Estimates, from a fitted model

For each compound: ML-estimated highest zone-centre phonon frequency [cm⁻¹]; ML-estimated mean atomic volume [Å³]
NaCl0.2F0.8, 280 14.85
titanium triselenide, 350 21.3
IrPSbO6, 1000 12.46
La0.98Nd0.02Zn2PN4, 970 12.20
Co2NiTe4, 250 20.1
Fe3Zr2Te6, 240 24.6
CaV0.32Co0.68O3, 760 11.59
MgAsH3O5 (space group Pbca), 2900 10.20
Sr2ZnAs2, 210 27.1
Ba2Fe0.47Ni0.46Mg0.04Sb0.94O6, 750 13.65
Pr2VC2, 690 17.30
RbSn2Te3O12, 860 14.92
Ba2ScFeO5, 720 15.45
Al4GaN3O, 810 11.39
K3HO (space group Pm-3m), 720 24.0
Ni2NdSbO6, 710 11.66